Rough figures, taken from calculations and perturbed at random

Calculations on the (C_O–Ta_Hf) defect complex in HfO2 [No. 29] with approximate hybrid DFT (HSE06) (remark: some electrons of C_O–Ta_Hf(-7) may be the host's own; C_O–Ta_Hf(-7) may not be converged; some electrons of Ta_Hf(-5) may be the host's own; Ta_Hf(-5) may not be converged) yield a binding energy (positive if they attract) (C_O(-2) + Ta_Hf(-5) → C_O–Ta_Hf(-7)) of -1.33 eV. With approximate hybrid DFT (HSE06), we obtain for the (Be_Al–Ge_Al) defect complex in 2H-AlN a binding energy (positive if they attract) (Be_Al(-1) + Ge_Al(-1) → Be_Al–Ge_Al(-2)) of -0.32 eV. With approximate hybrid DFT (HSE06), we obtain for the (Cl_O–Mg_Cu) defect complex in Cu2O [No. 224] (remark: Cl_O–Mg_Cu can rearrange into a lower defect; the host may rearrange around Cl_O(-1); the host may rearrange around Mg_Cu(-1)) a binding energy (positive if they attract) (Fermi level at the conduction band's bottom) of 0.54 eV. With approximate hybrid DFT (HSE06), we obtain for the (N_O–Y_Zr) defect complex in baddeleyite (ZrO2) a binding energy (positive if they attract) (N_O(-1) + Y_Zr(-1) → N_O–Y_Zr(-2)) of -0.43 eV. Calculations on In on Ga's site next to interstitial N in wurtzite GaN [P63mc] with approximate hybrid DFT (HSE06) yield a binding energy (positive if they attract) (between neutral defects) of -0.73 eV. With approximate hybrid DFT (HSE06), we obtain for the (F_O–O_i) defect complex in cubic Y2O3 [No. 206] (remark: F_O–O_i(-1) has rearranged away from the named sites) a binding energy (positive if they attract) (F_O(+1) + O_i(-2) → F_O–O_i(-1)) of 1.49 eV. With approximate hybrid DFT (HSE06), we obtain for F on O's site next to N on O's site in beta-Ga2O3 [C2/m] a binding energy (positive if they attract) (Fermi level at the conduction band's bottom) of 0.95 eV. With approximate hybrid DFT (HSE06), we obtain for the (Te_Si–Si_i) defect complex in diamond cubic Si [No. 227] (remark: the host may rearrange around Te_Si–Si_i(0)) a binding energy (positive if they attract) (Fermi level at the valence band's top) of -1.19 eV. With approximate hybrid DFT (HSE06), we obtain for P on Si's site next to interstitial O in β-Si3N4 [P63/m] (remark: the host may rearrange around P_Si–O_i(-3); some electrons of P_Si(-3) may be the host's own; the host may rearrange around O_i(-2)) a binding energy (positive if they attract) (Fermi level at the conduction band's bottom) of -1.5 eV. Calculations on Sn on Ga's site next to Sn on Ga's site in zinc-blende GaAs [F-43m] with approximate hybrid DFT (HSE06) yield a binding energy (positive if they attract) (Fermi level at mid-gap) of -0.34 eV. With approximate hybrid DFT (HSE06), we obtain for the (Zr_La–V_La) defect complex in hexagonal La2O3 [No. 164] (remark: the host may rearrange around Zr_La–v_La(+1); the host may rearrange around v_La(0)) a binding energy (positive if they attract) (Zr_La(+1) + v_La(0) → Zr_La–v_La(+1)) of 0.38 eV. With approximate hybrid DFT (HSE06), we obtain for the (Ge_Al–O_i) defect complex in alpha-Al2O3 [No. 167] a binding energy (positive if they attract) (Ge_Al(-1) + O_i(-2) → Ge_Al–O_i(-3)) of -0.02 eV. With approximate hybrid DFT (HSE06), we obtain for the (F_O–Ge_In) defect complex in c-In2O3 a binding energy (positive if they attract) (between neutral defects) of -0.18 eV. With approximate hybrid DFT (HSE06), we obtain for the (C_Si–N_i) defect complex in 4H-SiC (remark: C_Si–N_i(0) can rearrange into a lower defect; C_Si–N_i can rearrange into a lower defect; N_i can rearrange into a lower defect) a binding energy (positive if they attract) (between neutral defects) of 1.33 eV. Calculations on the (Hf_Al–Si_Al) defect complex in rhombohedral LaAlO3 with approximate hybrid DFT (HSE06) yield a binding energy (positive if they attract) (between neutral defects) of 0.62 eV. Calculations on C on N's site next to Si on B's site in h-BN [P63/mmc] with approximate hybrid DFT (HSE06) yield a binding energy (positive if they attract) (C_N(-1) + Si_B(+1) → C_N–Si_B(0)) of 1.07 eV. Calculations on the (Al_Zr–Y_Hf) defect complex in ordered Hf0.5Zr0.5O2 [No. 7] (modeled as an ordered alloy) with approximate hybrid DFT (HSE06) yield a binding energy (positive if they attract) (Al_Zr(-1) + Y_Hf(-1) → Al_Zr–Y_Hf(-2)) of -0.24 eV. With approximate hybrid DFT (HSE06), we obtain for C on O's site next to C on Si's site in alpha-quartz SiO2 [P3221] a binding energy (positive if they attract) (C_O(+1) + C_Si(0) → C_O–C_Si(+1)) of 3.7 eV. Calculations on the (Al_C–O_C) defect complex in C [No. 227] with approximate hybrid DFT (HSE06) yield a binding energy (positive if they attract) (Al_C(-1) + O_C(+1) → Al_C–O_C(0)) of 3.92 eV. Calculations on Nb on Mo's site next to P on S's site in 2H-MoS2 [P63/mmc] with approximate hybrid DFT (HSE06) yield a binding energy (positive if they attract) (Nb_Mo(-1) + P_S(-1) + h⁺ → Nb_Mo–P_S(-1)) of -0.17 eV. Calculations on the (F_i–F_i) defect complex in InGaZnO4 [No. 10] (modeled as an ordered alloy) with approximate hybrid DFT (HSE06) (remark: F_i can rearrange into a lower defect) yield a binding energy (positive if they attract) (between neutral defects) of 2.72 eV. Calculations on the (F_O–Sc_Mg) defect complex in rock-salt MgO with approximate hybrid DFT (HSE06) yield a binding energy (positive if they attract) (F_O(+1) + Sc_Mg(0) → F_O–Sc_Mg(+1)) of -0.23 eV. Calculations on the (N_Se–H_i) defect complex in zinc-blende ZnSe [No. 216] with approximate hybrid DFT (HSE06) yield a binding energy (positive if they attract) (N_Se(-1) + H_i(+1) → N_Se–H_i(0)) of 2.35 eV. Calculations on the (C_As–V_B) defect complex in cubic BAs with approximate hybrid DFT (HSE06) yield a binding energy (positive if they attract) (C_As(-1) + v_B(-1) → C_As–v_B(-2)) of -0.01 eV. Calculations on the (Al_Si–Al_Si) defect complex in zircon-type ZrSiO4 with approximate hybrid DFT (HSE06) (remark: the host may rearrange around Al_Si–Al_Si(+1)) yield a binding energy (positive if they attract) (Al_Si(0) + Al_Si(+1) → Al_Si–Al_Si(+1)) of 0.84 eV. With approximate hybrid DFT (HSE06), we obtain for P on Ge's site next to Y on Ge's site in α-quartz GeO2 [P3121] (remark: Y_Ge can rearrange into a lower defect) a binding energy (positive if they attract) (between neutral defects) of 4.72 eV.